These calculated values have been blurred a little, so none is exact

Formula	Space group	System	Theory	Remark	Result
YF3	Pnma	H in interstitial configuration with charge -1, orthorhombic	approximate r2SCAN	-	energy barrier for diffusion (excluding formation) (in all three dimensions) 0.41 eV
In2O3	Ia-3	titanium migration by the interstitial mechanism, bixbyite, charge +4	approximate HSE06	In r2SCAN a form with the displaced host atom further from the guest, or the host further rearranged, lies up to 0.2 eV below the lowest compact form	migration barrier (in all three dimensions) 0.77 eV
zinc-blende ZnSe	-	W_i, q = +3, unpaired electrons: 3	approximate r2SCAN	-	migration barrier (in all three dimensions) 1.15 eV
bulk 2H-MoS2	-	+1 state of substitutional Cl on the S sublattice diffusing with a S vacancy	approximate HSE06	In r2SCAN, at the highest saddle, a mostly empty level lies below the host's valence edge, so the defect may not quite hold this charge there	activation energy for migration (within the (0 0 1) plane) 2.94 eV
Al2O3	R-3c	F on interstitial sites [-1], corundum	approximate HSE06	-	migration barrier (in all three dimensions) 2.09 eV
ZrSiO4	I41/amd	Br interstitial, q = -1, zircon-type	approximate r2SCAN	In r2SCAN a form with the displaced host atom further from the guest, or the host further rearranged, lies up to 1.1 eV below the lowest compact form	long-range migration barrier (along [0 0 1]) 0.05 eV
TiN	Fm-3m	P on N moving with a neighbouring V_N, rock-salt	approximate r2SCAN	-	kinetic barrier to long-range diffusion (in all three dimensions) 3.23 eV
Si2N2O	Cmc21	Ge migration by the interstitial mechanism, orthorhombic, charge 0	approximate r2SCAN	-	migration barrier (along [0 0 1]) 0.9 eV
zinc-blende CdTe	-	interstitial Si [+2]	approximate HSE06	-	rate-limiting migration barrier (in all three dimensions) 0.69 eV
BAs	-	Mg on the B site paired with a B vacancy in the -4 charge state, zinc-blende	approximate r2SCAN	The guest and the vacancy have formal charges of one sign, so they may repel, and be kept together only by the definition; The r2SCAN search in 216 sites also met a path whose top is at only about 3.3 eV; The program warned of excitonic_instability at the lowest form or on the highest hop, so an electronic state may not be the lowest; At the highest saddle the closed shell isn't the lowest electronic state; In r2SCAN a state with 2 unpaired electrons is lower at the lowest form or the saddle, and no path was calculated in it	hopping barrier for long-range diffusion (in all three dimensions) 3.82 eV
ZnTe	F-43m	interstitial Ca diffusion, zinc-blende, charge +2	approximate r2SCAN	-	migration barrier (in all three dimensions) 1.77 eV
TiC	Fm-3m	Ti-site Si with an adjacent Ti vacancy, rock-salt	approximate r2SCAN	The C atoms round a vacancy of Ti can bond to each other in many ways, of which a search meets only some	long-range migration barrier (in all three dimensions) 5.8 eV
MgO	Fm-3m	mobile interstitial Ga in charge state +3, rock-salt	approximate HSE06	-	migration barrier (in all three dimensions) 1.26 eV
Cu2O	-	Ag on interstitial sites with charge 0, cuprite, unpaired electrons: 1	approximate r2SCAN	The search reached its limit of time before it had tried every likely hop, so a lower path is likelier than usual; The lowest form's or the saddle's largest moves, in the smaller cell and then in HSE06, add up to over 0.8 Å, so HSE06's value is less sure	hopping barrier for long-range diffusion (in all three dimensions) 0.3 eV
monoclinic ZrO2	-	Cl atom at an interstitial site [+1]	approximate r2SCAN	The r2SCAN search in 96 sites also met a path whose top is at only about 1.2 eV	migration enthalpy (within the (1 0 0) plane) 1.64 eV